Neural-network predictions for real and hypothetical materials (not first-principles results)

When the Zn(0001)/bixbyite-type In₂O₃(110) interface is calculated with ML-r2SCAN+rVV10 with HSE06 band edges, the n-type SBH is -0.18 eV.

We ran ML-r2SCAN+U on LiYbFeF₆ [P-1] and found that its bulk modulus B_0 is 75 GPa.

When TiZr/amorphous HfSiO₄, interfacial oxygen 4.5 nm⁻² is calculated with ML-DFT-r2SCAN (remark: a learned potential made the glass; this method failed a lab check), the EWF is 3.95 eV.

We ran ML-DFT-r2SCAN on ZrZn on AlGaSb2(110) and found that its specific interfacial energy is 0.34 J/m^2.

We ran ML-DFT-r2SCAN on the TiSi/Ga₂AsSb(001) contact and found that its specific interfacial energy is 0.93 J/m^2.

When non-crystalline 50.9MgO-33.5HfO₂-15.6La₂O₃ (mol%) is calculated with ML-r2SCAN+rVV10 (remark: a learned potential made the glass), the mass density (ρ) is 6.28 g cm⁻³.

We ran ML-DFT-r2SCAN on the Al host with C solute at T = 600 K and found that its Gibbs free energy of grain boundary segregation is -0.48 eV.

We ran ML-DFT-r2SCAN on CaYMgTi₂Re₂ [I4mm] and found that its predicted VBM–CBM gap is 0.00 eV.

When a dilute Ga solute in Sb [R-3m] is calculated with ML-r2SCAN+rVV10, the impurity solution energy relative to its pure element is 0.24 eV.

When crystalline OsRu on amorphous ZrO2 is calculated with ML-DFT-r2SCAN (remark: a learned potential made the glass), the rigid work of separation is 1.75 J/m^2.

We ran ML-r2SCAN+rVV10 on the (01-13) facet of copper tantalum telluride [P3m1] and found that its surface formation energy is 0.49 J/m^2.

When non-crystalline Hf₀.₅₆Al₀.₄₄O₁.₁₈₇N₀.₃₉₆ is calculated with ML-r2SCAN with HSE06's shift (remark: a learned potential made the glass; this method failed a lab check), the predicted optical gap E_opt from Tauc extrapolation is 4.08 eV.

When the single-layer MoS₂/Ti(0001) interface is calculated with ML-r2SCAN+rVV10 with HSE06 band edges (remark: this method failed a lab check), the n-type SBH is 0.88 eV.

We ran ML-DFT-r2SCAN on the (10-11) surface of Ni2InRhO6 [R3] and found that its surface formation energy is 1.47 J/m^2.

When amorphous Si0.7Sc0.3O1.59N0.18 on monolayer WSe2 is calculated with ML-r2SCAN with hybrid band edges (remark: a learned potential made the glass; this method failed a lab check), the conduction band discontinuity (Si₀.₇Sc₀.₃O₁.₅₉N₀.₁₈ relative to WSe₂) is 1.87 eV.

We ran ML-r2SCAN+rVV10 on the Ir(001)/WC-terminated W₂C(110) interface (remark: this method failed a lab check) and found that its interfacial cleavage energy is 5.40 J/m^2.

We ran ML-r2SCAN+rVV10 with HSE06 band edges on tetragonal CdSnP₂(110) on top of tetragonal CuGaS₂(101), lattice match 2 and found that its barrier height for holes going from CdSnP₂ to CuGaS₂ is 0.19 eV.

We ran ML-HSE06+D3 on YAuW3Se12 [P312] and found that its formation enthalpy is -0.53 eV/atom.

We ran ML-r2SCAN+U on CeAs₂O₇ [Pa-3] and found that its formation enthalpy is -2.06 eV/atom.

When non-crystalline 68TiO₂-18HfO₂-14MgO (mol%) is calculated with ML-DFT-r2SCAN (remark: a learned potential made the glass), the static relative permittivity is 25.4.

When ZnSb₃ [Im-3] is calculated with ML-DFT-r2SCAN, the bulk resistivity at room temperature is 51 uOhm cm.

We ran ML-r2SCAN with HSE06 band edges on Y on Mg's site in MgY2S4 [Fd-3m] (in the growth that favours it most) (remark: further charges may be stable) and found that its E_form (E_F at midgap) is -0.41 eV.

When CsLi2Sb [P-3m1] is calculated with ML-r2SCAN+rVV10, the bulk modulus B_0 is 16.4 GPa.

We ran ML-DFT-r2SCAN on Ce₆ZrNbP₂C₉ [P-6m2] and found that its formation enthalpy is -0.64 eV/atom.